A fitted model's guesses for materials that may not exist (not calculations)

| formula | space group | method | universal anisotropy index |
|---|---|---|---|
| Sc3Hf2Al | P4/mmm | ML-r²SCAN | 1.13 |
| Ca2Ga8Ni9Pt3 | P6_3/mmc | ML-r²SCAN | 0.120 |
| FrRbNiGeTe2O2 | P-1 | ML-r²SCAN | 2.06 |
| Sc3CoP4 | Pm | ML-r²SCAN | 0.32 |
| Zr2Pt2GaBi | I-42d | ML-r²SCAN | 0.112 |
| PbBi2S4 | R-3m | ML-r²SCAN+rVV10 | 1.30 |
| YRuIrSn | F-43m | ML-r²SCAN | 0.039 |
| YSc5In4 | P4/mmm | ML-r²SCAN | 3.2 |
| Ag4Al | P2_13 | ML-r²SCAN | 0.129 |
| AlHf3H2 | P6_3/mmc | ML-r²SCAN | 0.30 |
| Al2BP3O12 | P6_3/m | ML-r²SCAN | 0.33 |
| YGaWO6 | P-31c | ML-r²SCAN | 0.55 |
| Bi2NiO4 | Aem2 | ML-r²SCAN+U | 1.55 |
| Cr3C2 | R-3m | ML-r²SCAN | 0.216 |
| Tl2CaS4 | P-1 | ML-r²SCAN | 1.46 |
| Nb2VZn2 | I4/mmm | ML-r²SCAN | 0.95 |
| Si5Bi2SeS10 | P21/m | ML-r²SCAN | 3.0 |
| CrCu4 | I4/m | ML-r²SCAN | 1.63 |
| Sc5CuAl4 | P4/mmm | ML-r²SCAN | 4.0 |
| Li3Mg18Sc3Si13 | C2221 | ML-r²SCAN | 0.114 |
| Ti4C3 | I4/mmm | ML-r²SCAN | 0.243 |
| Ni2NO3(PO4) | Cm | ML-r²SCAN+U | 1.30 |
| Sc2ZrGa2 | P4/mbm | ML-r²SCAN | 0.73 |
| Ba2Au4CuSi3 | P-4m2 | ML-r²SCAN | 0.61 |
| Ca2TiNbAs4 | P2/m | ML-r²SCAN | 0.76 |
| LuW4O4Te5 | I4/mmm | ML-r²SCAN | 4.5 |
| Sr3Au4Y4 | Immm | ML-r²SCAN | 0.71 |
| SrIn2Si2 | P-3m1 | ML-r²SCAN | 0.39 |
| CuZnTeS | Cc | ML-r²SCAN | 1.76 |
| AgPdAsCu6 | C2/m | ML-r²SCAN | 2.05 |
| Ce2CoIn8 | P4/mmm | ML-r²SCAN | 0.044 |
| La3Al12Ga3Pd2Rh | R3m | ML-r²SCAN | 0.096 |